According to ML-r2SCAN+rVV10, the VSe2/1L phosphorene contact has an unrelaxed separation energy per unit area of 0.32 J/m^2. At the ML-r2SCAN+rVV10 level, the TiTe2/1L arsenene contact shows an unrelaxed separation energy per unit area of 0.25 J/m^2. At the ML-r2SCAN+rVV10 level, the Zn(10-10)/1L GaS contact shows an unrelaxed separation energy per unit area of 0.31 J/m^2. At the ML-r2SCAN+rVV10 level, the Mg(10-10)/1L BiOI contact shows an unrelaxed separation energy per unit area of 0.33 J/m^2. According to ML-r2SCAN+rVV10, monolayer SnSe on CoSi2(110) has an unrelaxed separation energy per unit area of 1.60 J/m^2. According to ML-r2SCAN+rVV10, the Cd(0001)/1L BiOCl contact has an unrelaxed separation energy per unit area of 0.31 J/m^2. At the ML-r2SCAN+rVV10 level, the Zn(0001)/1L ZrNCl contact shows an unrelaxed separation energy per unit area of 0.31 J/m^2. According to ML-r2SCAN+rVV10, the Rh(110)/1L α-In2Se3 (octahedral In down) contact has an unrelaxed separation energy per unit area of 2.68 J/m^2. According to ML-r2SCAN+rVV10, the As(0001)/1L PtS2 contact has an unrelaxed separation energy per unit area of 0.28 J/m^2. According to ML-r2SCAN+rVV10, the As(01-12)/1L SnSe contact has an unrelaxed separation energy per unit area of 0.44 J/m^2. According to ML-r2SCAN+rVV10, the CoSi2(110)/1L BiOBr contact has an unrelaxed separation energy per unit area of 0.29 J/m^2. At the ML-r2SCAN+rVV10 level, the Ru(11-20)/1L α-In2Se3 (octahedral In down) contact shows an unrelaxed separation energy per unit area of 4.66 J/m^2. According to ML-r2SCAN+rVV10, the TiSe2/1L MoSe2 contact has an unrelaxed separation energy per unit area of 0.28 J/m^2. According to ML-r2SCAN+rVV10, the As(01-12)/1L GeS contact has an unrelaxed separation energy per unit area of 0.40 J/m^2. At the ML-r2SCAN+rVV10 level, the Ta2Se/1L ZrS2 contact shows an unrelaxed separation energy per unit area of 0.43 J/m^2. According to ML-r2SCAN+rVV10, monolayer WS2 on MoSi2(110) has an unrelaxed separation energy per unit area of 0.65 J/m^2. At the ML-r2SCAN+rVV10 level, the Sn(100)/1L phosphorene contact shows an unrelaxed separation energy per unit area of 0.46 J/m^2. According to ML-r2SCAN+rVV10, the Bi(01-12)/1L antimonene contact has an unrelaxed separation energy per unit area of 0.34 J/m^2. At the ML-r2SCAN+rVV10 level, the As(01-12)/1L Bi2Se3 contact shows an unrelaxed separation energy per unit area of 0.33 J/m^2. At the ML-r2SCAN+rVV10 level, the RhTe2/1L GaSe contact shows an unrelaxed separation energy per unit area of 0.26 J/m^2. According to ML-r2SCAN+rVV10, monolayer BiOCl on IrO2(110) has an unrelaxed separation energy per unit area of 0.82 J/m^2. At the ML-r2SCAN+rVV10 level, the Sb(01-12)/1L PdSe2 contact shows an unrelaxed separation energy per unit area of 0.36 J/m^2. At the ML-r2SCAN+rVV10 level, monolayer h-BN on NiTe2 shows an unrelaxed separation energy per unit area of 0.25 J/m^2.